# Output of a DFT surrogate for real and hypothetical materials

Formula & Symmetry & Theory & Result \\
\hline
CsPu2O6 & P-1 & ML-HSE06, on the structure from r2SCAN+U & high-frequency relative permittivity 4.38 \\
lanthanum ruthenium gold arsenide La$_{2}$Ru$_{3}$AuAs$_{4}$ & P$\bar{4}$m2, #115 & ML-r²SCAN & incompressibility 138 GPa \\